Estimates, from a fitted model

Columns: ML-estimated E_g [electron-volts]; ML-estimated volume per atom [Å³ per atom]; ML-estimated high-frequency relative permittivity; ML-estimated volume modulus [GPa]
Cl6LiRb2Y, 7.24 27.6 2.73 22
Eu4F5N4O2, 2.32 13.64 4.11 90
Mg0.776Cr0.194Co1.98O4, 1.62 9.81 5.3 190
Sr0.95Ca0.05Mn2P4O14, 2.74 12.18 2.99 67
BiTe0.25Se0.75Cl [P6_3mc, #186], 1.01 29.3 8.9 30
Al0.57In0.43N, 3.11 12.29 4.91 170
Ba3Ce2Lu3Cu3Te11, 1.10 31.0 8.1 39
Br6InLiRb2, 3.60 31.7 3.10 17
BaGd0.9Sm0.1Cl5, 5.79 26.5 3.32 36
CeP2.7Te0.3, 0.79 21.6 12.1 72
AsBiNa3RbSe6, 1.39 28.5 6.1 22
Ag7In2PS9, 1.90 22.2 6.0 47
O4SbSc, 4.30 11.54 4.01 200
Ba5As4S15, 2.55 26.9 4.95 28
Cd3Fe3Rb2Se7, 1.42 27.3 5.6 28
Ni0.99Al0.01S, 0.29 13.89 12.6 110